Task: estimate the ML-r2SCAN+U and HSE06 result for CrGaMo2O8 [Cmm2].
Answer: electronic permittivity 6.2

Q: What does ML-r²SCAN give for B3NaSe5 [Pna21]?
A: The electronic permittivity by r2SCAN is 5.2.

Task: estimate the ML-r2SCAN+U and HSE06 result for SrZnO2 [F-43m].
Answer: electronic permittivity 3.4

Q: What does ML-r²SCAN give for BaBr2C2Ca2O6 [C2]?
A: The electronic permittivity is 2.9.

Task: estimate the ML-HSE result for CrO6SbSn [P42nm].
Answer: electronic permittivity 4.2

Task: estimate the ML-HSE result for CaO12S3Zr [R3c].
Answer: electronic permittivity 2.4

Task: estimate the ML-HSE result for TlAc(SeO3)2 [R-3].
Answer: electronic permittivity 3.4

Task: estimate the ML-HSEsol result for AgCs3I11SbSn2 [Imm2].
Answer: electronic permittivity 6.5

Task: estimate the ML-r²SCAN result for O9Sr4Ta2 [P63/m].
Answer: electronic permittivity by r2SCAN 3.4

Task: estimate the ML-r²SCAN result for As2Mg7S14Zn10 [P-1].
Answer: electronic permittivity by r2SCAN 5.1

Q: What does ML-HSE06, on the structure from r2SCAN give for AsO6SbZn [P-31c]?
A: The electronic permittivity in HSE06 is 3.8.

Task: estimate the ML-r²SCAN result for Pt4Sb4Sc2Ti [I-42m].
Answer: electronic permittivity 18

Task: estimate the ML-r²SCAN result for F6LiMg [R-3].
Answer: electronic permittivity 2.7

Task: estimate the ML-r²SCAN result for O6PtSc2Zr [Cm].
Answer: electronic permittivity 5.5

Q: What does ML-r²SCAN give for H6K2RbRh [Fm-3m]?
A: The electronic permittivity is 3.0.

Q: What does ML-r2SCANh give for ordered FeI2.5Br0.5 [C2/c]?
A: The electronic permittivity is 5.4.